| Compound | Symmetry | System | Theory | Remark | Result |
|---|---|---|---|---|---|
| a-ZrO2–IrMo interface, with 2 O/nm² at the interface | - | - | ML-r²SCAN | a learned potential made the glass; this method failed a lab check | effective work function 4.45 eV |
| Ga(OH)2Br·2H2O | C2/c | (010) surface plane, from the bulk band edges | ML-r²SCAN+rVV10 | - | ionization potential 7.26 eV |
| In0.5Al0.375Ga0.125As–In0.3125Al0.0625Ga0.625As0.8125P0.1875 heterointerface, strained to InP (001) | - | - | ML-HSE06 + spin-orbit coupling | this method failed a lab check | hole barrier from the first layer into the second -0.21 eV |
| Sr2ZnP2 | Cmc2_1 | - | ML-HSEsol | without LO-TO splitting | top optical phonon 289 cm⁻¹ |
| stannite Ag2CoSnS4 | - | - | ML-r²SCAN | - | energy of formation -0.37 eV per atom |
| TaOsIr2 | P2/m | - | ML-r²SCAN | - | shear modulus 197 GPa |
| SrLi2Y2SnF14 | I4_1/amd | at 300 K | ML-r²SCAN | - | isotopically pure lattice thermal conductivity 2.19 W/(m K) |
| PbGa2Br4 | Cmmm | - | ML-r²SCAN+rVV10 | - | hole mass 0.34 m_e |
| ordered Zr0.75Hf0.25 | Pm-3n | - | ML-r²SCAN | - | mean linear thermal expansion at 300 K 6.9 ppm/K |
| VNi3 on Si(111), with segregated Se | - | - | ML-r²SCAN with HSE06 band edges | this method failed a lab check | electron barrier 0.45 eV |
| B1 KF | - | - | ML-r²SCAN | - | energy of formation -2.92 eV per atom |
| IrAl4 | Cmmm | - | ML-r²SCAN | - | bulk modulus 127 GPa |
| matlockite-type BiOCl(001)/Cu(001) interface | - | - | ML-r²SCAN+rVV10 with HSE06 band edges | - | electron barrier -0.17 eV |
| stack with a mixed oxide of scandium (75%) and tin (25%) between amorphous SiO2 and amorphous HfO2 | - | - | ML-r²SCAN | a learned potential made the glass; this method failed a lab check; the HfO2 is largely crystalline | threshold shift -0.148 V |
| Er5Si3 on Si(110) | - | - | ML-r²SCAN | - | interface energy 0.62 J/m² |
| AgNbO3/Ba0.5Sr0.5Hf0.25Ti0.75O3 on PrScO3(001) | - | - | an ML model of a dielectric-dependent hybrid + spin-orbit coupling | this method failed a lab check | hole barrier from the first layer into the second 0.66 eV |